Estimated by a model fitted to DFT

| compound | symmetry | system | functional | result |
|---|---|---|---|---|
| wurtzite AlN | P63mc | nearest-neighbor pair of a Te_N substitution and Fe substituting for Al | ML-estimated HSE06 | energy released by the reaction Fe_Al(-1) + Te_N(+1) → Fe_Al–Te_N(0) 1.39 eV |
| HfO2 | Pca21 | Lu on Hf's site next to Ta on Hf's site | ML-predicted HSE06 | binding energy (positive if they attract) (Lu_Hf(-1) + Ta_Hf(+1) → Lu_Hf–Ta_Hf(0)) 0.26 eV |
| 4H-SiC | - | Pt on Si's site next to interstitial H | ML-estimated HSE06 | binding energy (positive if they attract) (Pt_Si(0) + H_i(-1) → Pt_Si–H_i(-1)) 1.95 eV |
| HfZrO4 | Pc | single Ta atom replacing Zr adjacent to N at a site normally held by O, an ordered alloy | ML-estimated HSE06 | binding energy with pair and constituents neutral 3.34 eV |
| θ-Al2O3 | C2/m | I substituting for O next to Li at an Al site | estimated HSE06 | binding energy of the neutral pair 7.95 eV |
| baddeleyite (ZrO2) | - | P on O's site next to a vacancy of O | surrogate HSE06 | binding energy (positive if they attract) (P_O(-1) + v_O(+2) → P_O–v_O(+1)) 1.46 eV |
| α-SnO | P4/nmm | C atom occupying an O site next to a Sn vacancy | ML-HSE06 | binding energy when E_F lies at the conduction band's bottom 1.82 eV |
| wurtzite GaN | - | Br_N-N_i pair | estimated HSE06 | binding energy (positive if they attract) (Br_N(+2) + N_i(-1) → Br_N–N_i(+1)) 1.32 eV |
| anatase (TiO2) | - | extra, interstitial K atom beside substitutional As on the O sublattice | estimated HSE06 | pair binding energy at total charge +4 -0.17 eV |
| 2H-MoS2 | P63/mmc | P_S-Y_Mo complex | ML-HSE06 | binding energy of the complex formed via P_S(-1) + Y_Mo(-2) → P_S–Y_Mo(-3) -0.95 eV |
| wurtzite ZnO | - | F_O-Si_O pair | estimated HSE06 | stabilization energy of the pair in F_O(+1) + Si_O(+2) → F_O–Si_O(+3) -0.55 eV |
| hexagonal La2O3 | - | Na in place of one La atom beside Cd at a La site | ML-HSE06 | binding energy in the neutral charge state 0.75 eV |
| beta-Si3N4 | - | nearest-neighbour configuration of interstitial C and an interstitial H atom | ML-predicted HSE06 | stabilization energy of the pair in C_i(0) + H_i(-1) → C_i–H_i(-1) 2.82 eV |
| wurtzite BeO | - | Li at a Be site next to the Be vacancy | estimated HSE06 | binding energy of the complex formed via Li_Be(-1) + v_Be(-1) → Li_Be–v_Be(-2) -0.15 eV |
| cubic Y2O3 | Ia-3 | Al on Y's site next to Be on Y's site | ML-predicted HSE06 | binding energy of the pair in charge state 0 0.64 eV |
| beta-Ga2O3 | C2/m | nearest-neighbour configuration of one Re atom in place of a host Ga atom and the Sr_Ga substitutional defect | ML-HSE06 | pair binding energy at total charge +3 1.33 eV |
| rutile GeO2 | - | Ga at a Ge site paired with Na on the Ge site | surrogate HSE06 | binding energy, neutral complex from neutral partners 1.05 eV |
| CuAu-I ordered InGaAs2 | P-4m2 | complex of substitutional Si on the Ga sublattice and Sr at a Ga site, an ordered alloy | ML-estimated HSE06 | binding energy, neutral complex from neutral partners 1 eV |
| orthorhombic Si2N2O | - | single N atom replacing O with a vacant N site as its nearest neighbour | ML-HSE06 | neutral complex dissociation energy 2.22 eV |
| α-quartz SiO2 | - | Fe at an interstitial site and one H atom in an interstitial position on neighbouring sites | surrogate HSE06 | binding energy (positive if they attract) (Fe_i(0) + H_i(0) → Fe_i–H_i(0)) 1.67 eV |
| zinc-blende GaP | - | nearest-neighbor pair of a hydrogen interstitial and beryllium substituting for gallium | estimated HSE06 | charge-neutral pair binding energy 2.65 eV |
| rock-salt MgO | - | complex of Zr at a site normally held by Mg and As substituting for O at nearest-neighbour separation | surrogate HSE06 | pair binding energy at total charge 0 1.11 eV |
| diamond cubic Si | - | complex of a copper interstitial and a fluorine interstitial | ML-predicted HSE06 | binding energy (positive if they attract) (Cu_i(+1) + F_i(+1) → Cu_i–F_i(+2)) -0.2 eV |
| bixbyite In2O3 | - | complex of K at an In site and substitutional Si on the In sublattice | estimated HSE06 | complex binding energy, K_In(+1) + Si_In(+1) → K_In–Si_In(+2) 1.04 eV |
| ZB GaAs | - | complex of Al on the Ga sublattice and As occupying one Ga site at nearest-neighbour separation | ML-HSE06 | binding energy in the neutral charge state 0.08 eV |
| rutile SnO2 | - | Mg occupying one Sn site with the Li interstitial as its nearest neighbour | surrogate HSE06 | fixed-charge binding energy for Mg_Sn(-2) + Li_i(+1) → Mg_Sn–Li_i(-1) 1.38 eV |
| zinc-blende ZnS | - | H interstitial paired with interstitial K | estimated HSE06 | binding energy (positive if they attract) (H_i(-1) + K_i(+1) → H_i–K_i(0)) 0.95 eV |
| α-CaF2 | - | Si occupying one F site next to Ga on the F sublattice | estimated HSE06 | neutral complex dissociation energy 3.93 eV |
| InGaZnO4 | P2/m | 1NN complex of one H atom in an interstitial position with the Sc_Zn substitutional defect, an ordered alloy | ML-HSE06 | charge-conserving binding energy for Sc_Zn(+1) + H_i(+1) → Sc_Zn–H_i(+2) -0.22 eV |
| h-BN | P63/mmc | Ca_B-O_N complex | estimated HSE06 | binding energy (positive if they attract) (Ca_B(0) + O_N(+1) → Ca_B–O_N(+1)) 2.53 eV |
| HfSiO4 | I41/amd | Al_Si-B_Si complex | ML-HSE06 | binding energy (Fermi level at the conduction band's bottom) -0.23 eV |